Learned estimates of DFT results for materials that may not exist (not first-principles results).

[ML-r2SCAN meta-GGA] MoMnSb2 in P-6m2: modulus of rigidity (G) = 55 GPa
[ML-r2SCAN+rVV10] amorphous Sn61Mg30Ga9 oxide (remark: a learned potential made the glass): elastic modulus = 130 GPa